Please note that all values here are machine-learned estimates of the indicated method's results, not actual calculations or measurements. Some random noise has been added.

The ML-estimated r2SCAN prediction for the solute segregation energy (energy with the dopant at its preferred interface site less that with it in the semiconductor) of one Cu atom in an interstitial position placed at the Pd (fcc)-on-Si(110) interface (remark: an idealized interface) is about -1.3 eV.
In this work, the association energy (energy released on pairing, with all species neutral) for interstitial Ag paired with a single As atom replacing B at nearest-neighbour distance in bulk hexagonal BN at the ML-estimated HSE06 level is about 2.2 eV.
In the ML-estimated r2SCAN description of the Cu interstitial located at the Si(111)/Zr2Si boundary (remark: an idealized interface), the segregation energy (final minus initial energy as the dopant leaves the semiconductor interior for the best interface site) is -1.6 eV.
In ML-estimated HSE06, the pair binding energy (energy of the isolated neutral defects minus that of the neutral pair) associated with SiGe (F-43m) with an interstitial Ta atom sitting right next to Na substituting for Ge is 2.5 eV.
The value we adopt for the ML-estimated HSE06 pair binding energy (energy of the isolated neutral defects minus that of the neutral pair) of the nearest-neighbour configuration of Cl at a site normally held by N and Nb at an interstitial site in bulk hexagonal BN is 2.73 eV.
For Cd substituting for Si and one N atom in place of a host Si atom in adjacent positions in the Si lattice, we find the ML-estimated HSE06 neutral-pair binding energy to be 2.0 eV.
